Estimated by a model fitted to DFT

CaPdF6(01-12) (R-3)/CsAgO(110) (I4/m) interface by ML-estimated r²SCAN+rVV10 => W_sep 0.9 J/m2
MnAl(001) (P4/mmm)/ZnSnP2(110) (I-42d) interface by ML-estimated r²SCAN+rVV10 (remark: this method failed a lab check: work of separation) => W_sep 2.27 J/m2
PtS2(0001) (P-3m1)/Ba2PCl(0001) (R-3m) interface by ML-estimated r²SCAN+rVV10 => W_sep 0.24 J/m2
Cr3C(010) (Pnma)/ScVO4(101) (I41/amd) interface by ML-estimated r²SCAN+rVV10 (remark: this method failed a lab check: work of separation) => W_sep 2.34 J/m2
Ag2SiS3(001) (P21/c)/ScPtSb(100) (F-43m) interface by ML-estimated r²SCAN+rVV10 => W_sep 1.41 J/m2
HfW2(111) (Fd-3m)/PtTe(0001) (R-3m) interface by ML-estimated r²SCAN+rVV10 => W_sep 2.76 J/m2
AuSn(10-11) (P63/mmc)/MnPd(110) (P4/mmm) interface by ML-estimated r²SCAN+rVV10 => W_sep 2.41 J/m2
Mo(100) (Im-3m)/RbLuSe2(10-11) (R-3m) interface by ML-estimated r²SCAN+rVV10 (remark: this method failed a lab check: work of separation) => W_sep 1.09 J/m2
Cr5B3(001) (I4/mcm)/W2B(001) (I4/mcm) interface by ML-estimated r²SCAN+rVV10 => W_sep 7.65 J/m2
Na2PtO2(011) (Immm)/InN(0001)A (P63mc) interface by ML-estimated r²SCAN+rVV10 => W_sep 1.31 J/m2
NbRh3(110) (Pm-3m)/LiO(0001) (P63/mmc) interface by ML-estimated r²SCAN+rVV10 (remark: this method failed a lab check: work of separation) => W_sep 4.73 J/m2
Co2MnAl(111) (Fm-3m)/Pt(110) (Fm-3m) interface by ML-estimated r²SCAN+rVV10 => W_sep 5.57 J/m2